Estimated by a model fitted to DFT

Calculations on B on Sc's site next to interstitial N in bixbyite Sc2O3 with surrogate HSE06 (remark: shallow levels aren't counted) yield a ε(+3/+2) above the valence band maximum of 1.07 eV.
Calculations on I at a site normally held by C adjacent to Co occupying one Si site in 3C-SiC (F-43m) with ML-HSE06 yield a charge-conserving binding energy for Co_Si(-1) + I_C(+1) → Co_Si–I_C(0) of 1.53 eV.
With estimated HSE06, we obtain for the Ca_B substitutional defect paired with W occupying one B site at nearest-neighbour distance in hexagonal BN a fixed-charge binding energy for Ca_B(0) + W_B(+1) → Ca_B–W_B(+1) of 2.15 eV.
With surrogate r2SCAN, we obtain for the interstitial Br atom, q = +1 in Cu2O (Pn-3m) (cuprite) an activation energy for migration of 0.46 eV.
Calculations on the Ti_In substitutional defect with substitutional Cd on the In site as its nearest neighbour in bixbyite In2O3 with ML-estimated HSE06 (remark: shallow levels aren't counted) yield a (+1/0) level measured from the valence band maximum of 0.47 eV.
Calculations on a fluorine atom at an interstitial site next to interstitial nitrogen in monoclinic HfO2 with surrogate HSE06 yield a binding energy (positive if they attract) (between neutral defects) of 2.26 eV.
Calculations on the -6 state of vacancy-assisted Cd on Zr sites (with V_Zr) in ZrO2 (P21/c) (monoclinic) with estimated HSE06 yield a migration barrier of 2.28 eV.
Calculations on the Te_Ge-Cl_i complex in germanium with ML-estimated HSE06 (remark: shallow levels aren't counted) yield a transition level above valence band (+2/+1) of 0.1 eV.
With ML-HSE06, we obtain for the La_Ga substitutional defect next to Hf occupying one Ga site in wurtzite GaN a binding energy of the +1 complex of 0.12 eV.
With ML-estimated HSE06, we obtain for the first-neighbour pair formed by the Zn-on-Ga substitution and the Fe_i defect in cubic GaAs (remark: shallow levels aren't counted) a ε(0/-1) above the valence band maximum of 1.14 eV.
Calculations on the Ge-on-Zr substitution adjacent to the Al-on-Zr substitution in HfZrO4 (Pc) (an ordered alloy) with ML-HSE06 yield a neutral-state association energy of 0.4 eV.
Calculations on substitutional As on the Ga sublattice next to Si on the Ga site in beta-Ga2O3 (C2/m) with ML-HSE06 yield a binding energy (positive if they attract) (As_Ga(0) + Si_Ga(+1) → As_Ga–Si_Ga(+1)) of 0.11 eV.
Calculations on the nearest-neighbour configuration of the Te vacancy and one Be atom in an interstitial position in zinc-blende CdTe with ML-predicted HSE06 yield a binding energy associated with v_Te(+2) + Be_i(+2) → v_Te–Be_i(+4) of -1.2 eV.
With surrogate HSE06, we obtain for diffusion of interstitial vanadium in tetragonal SnO (+2 charge state) a migration barrier of 0.96 eV.
Calculations on interstitial vanadium diffusion in SnO₂ (No. 136) (rutile, q = +2) with estimated r²SCAN yield a migration barrier of 0.97 eV.
Calculations on Ga(C) diffusing via V(C) carrying total charge +1 in C (diamond-cubic) with estimated r2SCAN yield a kinetic barrier to long-range diffusion of 9.29 eV.
Calculations on the nearest-neighbour configuration of one B atom in place of a host Ge atom and substitutional Sc on the Ge site in quartz-type GeO2 with estimated HSE06 (remark: shallow levels aren't counted) yield an energy of the -1/-2 transition below the conduction band bottom of 2.33 eV.
Calculations on a nearest-neighbor pair of a Cr_i interstitial and Sc in place of one Si atom in quartz (SiO2) (P3221) with surrogate HSE06 yield a charge-conserving binding energy for Sc_Si(-1) + Cr_i(+1) → Sc_Si–Cr_i(0) of 1.56 eV.
With estimated HSE06, we obtain for Sb substituting for Si paired with a Cr interstitial in silicon an energy gain upon Sb_Si(+1) + Cr_i(0) → Sb_Si–Cr_i(+1) of 0.08 eV.
With ML-HSE06, we obtain for a complex of Ga at an In site and O replacing a P atom in ZB InP (remark: shallow levels aren't counted) a thermodynamic 0/-1 level above the valence band of 1.3 eV.
With estimated HSE06, we obtain for an extra, interstitial lithium atom paired with interstitial lithium in wurtzite ZnO a binding energy (positive if they attract) (between neutral defects) of -0.32 eV.
Calculations on the complex formed by a vanadium interstitial defect and a Ga dopant on an Al site in theta-alumina with surrogate HSE06 yield an Eb (positive = bound) for (Ga(Al)–vanadium(i))^{0} from Ga(Al)^{0} + vanadium(i)^{0} of 0.33 eV.